compound & space group & functional & phonon free energy at 1000 K [meV atom⁻¹] \\
\hline
gadolinium disilicate & Fd-3m, no. 227 & ML-r2SCAN & -164 \\
AgFeCr4S8 & F-43m & ML-r2SCAN & -304 \\
Ba$_{4}$Mn$_{5}$ & P6$_{3}$/mmc, no. 194 & ML-r2SCAN & -541 \\
C$_{4}$Er$_{4}$Ni$_{13}$ & Cmmm, no. 65 & ML-r2SCAN & -320 \\
AlCa$_{7}$Fe$_{2}$Ir$_{2}$Sc$_{2}$ & Amm2, no. 38 & ML-r2SCAN & -428 \\
Nd2O3 & C2/m & ML-r2SCAN+U & -286 \\
LaGa4AgSeS5 & P3m1 & ML-r2SCAN & -399 \\
GeH$_{6}$MnSr$_{3}$ & R-3c, no. 167 & ML-r2SCAN+U & -160 \\
Br$_{3}$CLiN$_{2}$Sr$_{2}$ & Fd-3m, no. 227 & ML-r2SCAN & -362 \\
Ba$_{6}$HfN$_{7}$P & Cmmm, no. 65 & ML-r2SCAN & -331 \\
Li3(PoO3)(OH) & P21/m & ML-r2SCAN+rVV10 & -167 \\
SrPtO3 & P3 & ML-r2SCAN & -251 \\
Sr2Mg17 & P63/mmc & ML-r2SCAN & -388 \\
Ba4P7S24N & C2/c & ML-r2SCAN+rVV10 & -327 \\
InO$_{2}$Y$_{2}$ & P-6m2, no. 187 & ML-r2SCAN & -332 \\
Al$_{3}$Cs$_{2}$F$_{12}$Li & R-3m, no. 166 & ML-r2SCAN & -261 \\